ML estimates for known or invented materials (not first-principles results)

With ML-HSE, we obtain for a (101) slab of AsCdLi [P4/nmm, No. 129] (from the bulk band edges) an ionization energy of 3.74 eV. Calculations on the (100) surface of TiP2O7 [Pa-3] (from the bulk band edges) with ML-HSE yield an ionization energy of 11.04 eV. Calculations on a (001) slab of K2O7Pb4 [P-1, No. 2] (from the bulk band edges) with ML-HSE yield an ionization energy of 5.74 eV. With ML-HSE, we obtain for a (010) slab of InLa3O6 [Cmc21, No. 36] (from the bulk band edges) an ionization energy of 6.76 eV.